ML estimates:

Formula; Method; Remark; Result
ZnCr2O4(100)/rhombohedral Al2O3(0001), fit 2; ML-r2SCAN+rVV10 with HSE06 band edges; -; valence offset (film less substrate) 0.33 eV
amorphous Ti91Co9 oxide; ML-r²SCAN; a learned potential made the glass; static dielectric constant 31.1